Surrogate-model predictions

[estimated r²SCAN+rVV10] Cmcm ScGe2(010) on C2/m Ni3Sn4(001): work of interfacial separation = 2.06 J/m²
[estimated r²SCAN+rVV10] RuSb2(010) on a CaPtO3(011) substrate: work of interfacial separation = 1.89 J/m²
[estimated r²SCAN+rVV10] Ni(100) on a HfSiO4(110) substrate (remark: this method failed a lab check: work of separation): work of interfacial separation = 1.21 J/m²
[estimated r²SCAN+rVV10] Cu(110) on a ZnSnP2(110) substrate (remark: this method failed a lab check: work of separation): work of interfacial separation = 1.97 J/m²
[estimated r²SCAN+rVV10] ScPd3(110) on a Co2MnAl(110) substrate: work of interfacial separation = 3.88 J/m²
[estimated r²SCAN+rVV10] tetragonal PbTiO3(100) on a La2O2Se(01-11) substrate: work of interfacial separation = 1.49 J/m²
[estimated r²SCAN+rVV10] I4/mmm NbPd3(001) on I4/m Ba2CaWO6(110) (remark: this method failed a lab check: work of separation): work of interfacial separation = 1.91 J/m²
[estimated r²SCAN+rVV10] Sb(0001) on a BiTi8O7(010) substrate: work of interfacial separation = 0.94 J/m²
[estimated r²SCAN+rVV10] Pnma Cr3C(010) on Im-3m V(110): work of interfacial separation = 5.78 J/m²
[estimated r²SCAN+rVV10] ScGe2(010) on a Nb2Se(100) substrate: work of interfacial separation = 1.92 J/m²
[estimated r²SCAN+rVV10] Fe(110) on a MoO3(100) substrate (remark: this method failed a lab check: a work of adhesion's change between two substrates): work of separation (WoS) = 1.68 J/m²
[estimated r²SCAN+rVV10] Ca(001) on a Na2O(110) substrate (remark: this method failed a lab check: a work of adhesion's change between two substrates): work of separation (WoS) = 1.01 J/m²
[estimated r²SCAN+rVV10] P-3m1 Ta2C(01-11) on Pm-3m ScPd3(111): work of interfacial separation = 3.41 J/m²
[estimated r²SCAN+rVV10] Pna21 CdP2(110) on R-3 ZnSnF6(01-12): work of interfacial separation = 0.54 J/m²
[estimated r²SCAN+rVV10] Re(0001) on a Bi2O3(010) substrate (remark: this method failed a lab check: a work of adhesion's change between two substrates): work of separation (WoS) = 1.31 J/m²
[estimated r²SCAN+rVV10] LaMg2(100) on an AuSn(10-11) substrate: work of interfacial separation = 2.76 J/m²